# Values estimated by a neural network (not calculations)

According to ML-r2SCAN+rVV10 shifted to the HSE06 gap, Cs$_{2}$Ce$_{2}$SnSe$_{6}$ (No. 12) has a birefringence Δn at 589 nm of 0.67.